Note: every value here is a machine-learned estimate of the named method's result; none was calculated or measured. Some random noise has been added.

For the binding energy Eb for neutral defects (positive if bound) of the Ti interstitial neighboring the O interstitial in Si (elemental silicon), surrogate hybrid DFT (HSE06) yields 0.2 eV.
In the case of vanadium at a site normally held by W next to one rhenium atom in place of a host W atom in ML tungsten diselenide (remark: all defects neutral), the pair binding energy from surrogate hybrid DFT (HSE06) is 0.6 eV.
In this work, the relaxed work of separation (impurity left on the energetically preferred surface) for nickel germanide (210) coated with iron(110), with oxygen at 4.0 atoms per nm² at the boundary (remark: this method has passed no lab check, and failed one on pairs that react) at the surrogate r²SCAN+rVV10 level is 2.1 J/m2.
Going by surrogate r²SCAN+rVV10, the relaxed work of separation (cost per unit area of detaching the film, with the impurity on the more favourable face) for a film of sodium(110) on tantalum monoboride (111) with hydrogen at an areal density of 2.5 nm^-2 at the interface (remark: this method has passed no lab check, and failed one on pairs that react) should be 1.2 J/m2.
The binding energy Eb (isolated defects minus complex) for neutral defects that surrogate hybrid DFT (HSE06) assigns to the complex formed by Ti in an interstitial position and a substitutional P atom in silicon-I is about 0.6 eV.
Q: What is the surrogate hybrid DFT (HSE06) binding energy (positive if they attract) (between neutral defects) for antimony at a substitutional site adjacent to interstitial zinc in Si-I? A: 0.24 eV.
The surrogate DFT (r2SCAN) functional places the minimum segregation energy (interface minus semiconductor interior, at the most favourable site) for an interface between titanium monosilicide (FeB type) and SiGe(001) containing an extra niobium atom between lattice sites (remark: an idealized interface) at -2.5 eV.
With exchange and correlation described by surrogate DFT (r2SCAN), the work of separation after relaxation for the titanium nitride (001)/nickel disilicide (110) junction incorporating 1.1e15 nitrogen atoms per square centimetre (remark: not checked against measurements) is 0.11 J/m2.
For reference, the surrogate DFT (r2SCAN) interface segregation energy for the Zn_Si substitutional defect at the boundary between silicon(001) and a film of BeAu (remark: an idealized interface) is -1.80 eV.
Applied to a pair made of an iron dopant on an indium site and a hydrogen interstitial defect in bixbyite indium oxide (Ia-3), surrogate hybrid DFT (HSE06) gives the E_b (neutral defects, positive if bound) as 0.31 eV.
Note on cobalt at a site normally held by Mo as a nearest neighbour of the fluorine adatom in ML molybdenum diselenide: association energy (energy released on pairing, with all species neutral) with surrogate hybrid DFT (HSE06) is 1.8 eV.
System: Li at a substitutional site neighboring an interstitial Zr atom in α-germanium; functional: surrogate hybrid DFT (HSE06); E$_{b}$ (neutral defects, isolated defects minus complex): about 2.63 eV.
Our surrogate r²SCAN+rVV10 estimate of the relaxed separation work (lower of the values for leaving the impurity on the film or on the substrate) for the gallium(010)/rutile-type titanium dioxide (110) stack with a sheet density of 3.5e14 silicon atoms per cm² between the layers (remark: this method failed a lab check: a work of adhesion's change between two substrates) is 1.26 J/m2.
Turning to the Cu_In–Na_In center in bixbyite In2O3 (Ia-3, #206), the surrogate hybrid DFT (HSE06) E_bind for neutral defects (energy cost of separating the pair) amounts to 0.51 eV.
The table lists the surrogate hybrid DFT (HSE06) Eb (neutral pair from neutral constituents, energy released on pairing) for As on O's site next to Sc on Al's site in α-Al2O3 (R-3c) as -0.3 eV.
The entry for an overlayer of copper(111) on Sc-terminated scandium diboride (0001) with an amount of fluorine equivalent to 1/2 ML at the buried interface (remark: this method has passed no lab check, and failed one on pairs that react) records the surrogate r²SCAN+rVV10 work of adhesion (energy per area to part the interface into relaxed surfaces, leaving the impurity where the energy is lower) as about 0.5 J/m2.
According to surrogate DFT (r2SCAN), the dopant segregation energy for indium occupying one Si site placed at the lead (fcc)-on-silicon(001) interface (remark: an idealized interface) equals about -1.5 eV.
